Machine-learning estimates, not calculations

formula & theory & remark & work of separation [J/m²] \\
\hline
Nb$_{3}$Sn (100) deposited on In$_{2}$O$_{3}$ (100) & surrogate r²SCAN+rVV10 & this method failed a lab check: work of separation & 3.57 \\
FePd (001) deposited on Fe (100) & surrogate r²SCAN+rVV10 & - & 5.3 \\
P63/mmc NiSb(0001) on Fm-3m Pt(110) & surrogate r²SCAN+rVV10 & - & 4.09 \\
Pb (111) deposited on cubic C (100) & surrogate r²SCAN+rVV10 & this method failed a lab check: work of separation & 2.52 \\
fcc Co (111) deposited on CuAl$_{2}$ (110) & surrogate r²SCAN+rVV10 & - & 3.71 \\
Co$_{2}$Si (100) deposited on Al (111) & surrogate r²SCAN+rVV10 & - & 4.46 \\
P4/nmm BiOBr(001) on Cmcm BaCu4S3(010) & surrogate r²SCAN+rVV10 & - & 0.42 \\
F-43m NiMnSb(110) on P63/mmc CaIn2P2(10-10) & surrogate r²SCAN+rVV10 & this method failed a lab check: work of separation & 1.12 \\
Fe (110) in contact with Ta$_{3}$N$_{5}$ (110) & surrogate r²SCAN+rVV10 & this method failed its lab check & 2.35 \\
Pm-3m PrCd(110) on Pm-3m MgPd(111) & surrogate r²SCAN+rVV10 & - & 2.48 \\
AlInP$_{2}$ (001) [zincblende (100)] deposited on KN$_{3}$ (112) & surrogate r²SCAN+rVV10 & - & 0.54 \\
Pm-3m TmTl(111) on Immm CsS(010) & surrogate r²SCAN+rVV10 & this method failed a lab check: work of separation & 1.58 \\